Machine-learned estimates follow: all values approximate what the named method would give, and none is a calculation or measurement. Some random noise has been added.

According to ML-estimated HSE06, the pair binding energy for Ta at an interstitial site in the first coordination shell of one F atom in place of a host O atom in GeO2 (P3121) (remark: all defects neutral) equals 0.4 eV.
The defect binding energy (pair and separate parts all uncharged, positive means bound) obtained with ML-estimated HSE06 for the first-neighbour pair formed by one Br atom in place of a host O atom and the As_Hf substitutional defect in HfZrO4 is 2.0 eV.
What does ML-estimated HSE06 give for the pair binding strength (energy by which the neutral pair lies below its separate neutral constituents) of an interstitial Li atom with interstitial Zn as its nearest neighbour in bulk 2H-WSe2? 0.7 eV.
Q: What is the ML-estimated HSE06 neutral complex binding energy for an added Zn atom on top of the layer next to an added Ta atom on top of the layer in monolayer WSe2? A: 1.82 eV.
At the ML-estimated HSE06 level, the pair binding strength (energy by which the neutral pair lies below its separate neutral constituents) for an added Ru atom on top of the layer and As on the Mo sublattice in adjacent positions in the monolayer MoSe2 lattice is 3.6 eV.
The pairing energy (isolated neutral defects minus neutral pair, positive if bound) obtained with ML-estimated HSE06 for substitutional Sc on the Mo site as a nearest neighbour of the P_Mo substitutional defect in monolayer MoS2 is about 1.1 eV.
Turning to substitutional Sc on the Ga site paired with As substituting for Ga at nearest-neighbour distance in GaP, the ML-estimated HSE06 binding energy (cost of moving the two defects far apart, all species neutral) amounts to 0.87 eV.
For a system consisting of the first-neighbour pair formed by an empty Ge lattice site and substitutional Zr on the Ge site in rutile GeO2, the ML-estimated HSE06 binding energy (cost of moving the two defects far apart, all species neutral) is 0.5 eV.
Here the pairing energy (isolated neutral defects minus neutral pair, positive if bound) for Mn at an interstitial site directly beside interstitial Cr in zinc-blende ZnSe is given by ML-estimated HSE06 as 2.87 eV.
Q: What is the ML-estimated HSE06 binding energy (energy released when two neutral defects form a neutral pair) for Pd at an interstitial site and the Mo interstitial side by side in 4H-SiC? A: 2.9 eV.
In the ML-estimated HSE06 description of the nearest-neighbour configuration of P occupying one N site and Ru substituting for Ga in GaN (P63mc), the neutral binding energy (referenced to the two isolated neutral defects, positive if pairing is favoured) is about 1.8 eV.
Entry for As on the O sublattice with the Zn interstitial as its nearest neighbour in bixbyite In2O3: ML-estimated HSE06 binding energy (cost of moving the two defects far apart, all species neutral) = 1.6 eV.
